ML estimates for known or invented materials.

Task: estimate the ML-r2SCAN+rVV10 with HSE06 band edges result for P42/mnm SnO2(100) on I-42d CuGaSe2(110).
Answer: valence offset (film less substrate) -2.8 eV